Ga₃MoZr (space group Amm2) by ML-r²SCAN => reflectance dip wavelength 485 nm